Surrogate-model predictions

According to surrogate r²SCAN+rVV10, the Ta5Si3(101) (I4/mcm)/CuAl2(110) (I4/mcm) interface has an ideal work of separation of 3.46 J m-2.
According to surrogate r²SCAN+rVV10, the Nb4O5(101) (P4_2/nmc)/AgCuS(100) (Cmcm) interface (remark: this method failed a lab check: work of separation) has an ideal work of separation of 1.82 J m-2.
At the surrogate r²SCAN+rVV10 level, the TiGa3(112) (I4/mmm)/SiGe(110) (F-43m) interface (remark: this method failed a lab check: work of separation) shows an ideal work of separation of 2.21 J m-2.
According to surrogate r²SCAN+rVV10, the BaMoO4(101) (I4_1/a)/Cu2ZnSnS4(001) (I-4) interface has an ideal work of separation of 0.6 J m-2.
According to surrogate r²SCAN+rVV10, the V8N(100) (P4_2/mnm)/TaSe3(001) (P2_1/m) interface has an ideal work of separation of 3.12 J m-2.
According to surrogate r²SCAN+rVV10, Fm-3m ThSe(100) on Fm-3m NaF(100) (remark: this method failed a lab check: work of separation) has an ideal work of separation of 0.29 J m-2.
According to surrogate r²SCAN+rVV10, P6/mmm BaAg5(11-21) on Fm-3m SrTe(100) (remark: this method failed a lab check: work of separation) has an ideal work of separation of 0.63 J m-2.
According to surrogate r²SCAN+rVV10, the NbRh3(110) (Pm-3m)/ZrSe2(0001) (P-3m1) interface (remark: this method failed a lab check: work of separation) has an ideal work of separation of 1.76 J m-2.
According to surrogate r²SCAN+rVV10, the TaSi2(0001) (P6_422)/BaMoO3(100) (Pm-3m) interface has an ideal work of separation of 2.72 J m-2.
At the surrogate r²SCAN+rVV10 level, the Pt3Si(110) (C2/m)/Mo2C(010) (Pbcn) interface shows an ideal work of separation of 4.29 J m-2.
At the surrogate r²SCAN+rVV10 level, Im-3m Cs(110) on Pnna GeAsSe(001) (remark: this method failed a lab check: work of separation) shows an ideal work of separation of 0.68 J m-2.
According to surrogate r²SCAN+rVV10, the BiFeO3(11-20) (R3c)/BP(110) (F-43m) interface has an ideal work of separation of 2.29 J m-2.
At the surrogate r²SCAN+rVV10 level, the WC(10-10) (P-6m2)/Nb5Se4(110) (I4/m) interface shows an ideal work of separation of 2.08 J m-2.
According to surrogate r²SCAN+rVV10, the LaTe(100) (Fm-3m)/ZnIn2Te4(100) (I-4) interface (remark: this method failed a lab check: work of separation) has an ideal work of separation of 0.87 J m-2.
According to surrogate r²SCAN+rVV10, the Y2C(0001) (R-3m)/CsF(100) (Fm-3m) interface (remark: this method failed a lab check: work of separation) has an ideal work of separation of 0.53 J m-2.
At the surrogate r²SCAN+rVV10 level, the LuPd(100) (Pm-3m)/CdTe(100) (F-43m) interface (remark: this method failed a lab check: work of separation) shows an ideal work of separation of 1.97 J m-2.
According to surrogate r²SCAN+rVV10, the Co(100) (Fm-3m)/Mo3B2(100) (P4/mbm) interface has an ideal work of separation of 4.71 J m-2.
According to surrogate r²SCAN+rVV10, the Cu3Al(100) (Pmmn)/TaB(001) (Cmcm) interface has an ideal work of separation of 3.79 J m-2.
According to surrogate r²SCAN+rVV10, Fm-3m TiC(100) on Cmcm Hf3AlN(001) has an ideal work of separation of 3.41 J m-2.
According to surrogate r²SCAN+rVV10, Fm-3m Yb(110) on I41md NbAs(001) has an ideal work of separation of 2.48 J m-2.
At the surrogate r²SCAN+rVV10 level, the Ca3BiN(110) (Pm-3m)/ScAlO3(100) (Pnma) interface shows an ideal work of separation of 1.3 J m-2.
At the surrogate r²SCAN+rVV10 level, I4/mmm SrGa4(101) on Fm-3m Al(110) shows an ideal work of separation of 1.52 J m-2.
According to surrogate r²SCAN+rVV10, the CoSn2(100) (I4/mcm)/CuGaSe2(101) (I-42d) interface (remark: this method failed a lab check: work of separation) has an ideal work of separation of 0.88 J m-2.
According to surrogate r²SCAN+rVV10, the V3Ge(110) (Pm-3n)/Sc5Ge3(10-10) (P6_3/mcm) interface has an ideal work of separation of 3.57 J m-2.